* TeVO4F (C2/m, monoclinic): ML-r2SCAN ⟨ħω_LO⟩ 59.4 meV